Machine-learning estimates, not calculations

alpha-tin monoxide (space group P4/nmm, #129), Co–P complex (Co_{i}–P_{Sn}) by ML-HSE06 hybrid DFT -> pair binding energy for Fermi energy at the conduction band edge (isolated defects minus complex) 0.82 eV